Machine-learning estimates, not calculations

Pm-3m YPd3(110) on P63/mmc Co(10-11) | estimated r2SCAN+rVV10 | interfacial work of separation: 3.1 J m⁻²
Cu(111) (Fm-3m)/MgPSe3(0001) (R-3) | estimated r2SCAN+rVV10 (remark: this method failed a lab check: work of separation) | interfacial work of separation: 0.5 J m⁻²